Estimated by a model fitted to DFT

estimated r2SCAN gives Mn atom at an interstitial site with charge +4 in Ga2O3 (C2/m) (β-phase) a diffusion barrier of 1.26 eV. surrogate r2SCAN predicts that migration of interstitial Sn in Sc2O3 (Ia-3) (bixbyite, charge +2) has a long-range migration barrier of 1.65 eV. ML-estimated r2SCAN predicts that molybdenum migration by the interstitial mechanism in CaF2 (Fm-3m) (fluorite-type, charge +1) has a migration barrier of 1.99 eV. ML-estimated r2SCAN predicts that Ni_i in charge state +3 in anatase TiO2 has an energy barrier for diffusion (excluding formation) of 0.83 eV. estimated r2SCAN predicts that vacancy-mediated iron diffusion in SiC (P63mc) (4H, on Si's site, paired with a vacancy of Si, charge 0) has a migration enthalpy of 4.95 eV. ML-predicted r2SCAN gives Si_O + V_O complex with charge 0 in tetragonal ZrO2 an energy barrier for diffusion (excluding formation) of 2.06 eV. ML-r2SCAN gives Ag migration by the interstitial mechanism in Cu2O (Pn-3m) (cuprite, charge +1) a migration energy of 0.33 eV. ML-r2SCAN predicts that Cr migration by the interstitial mechanism in CdTe (F-43m) (zinc-blende, charge +1) has a rate-limiting migration barrier of 0.52 eV.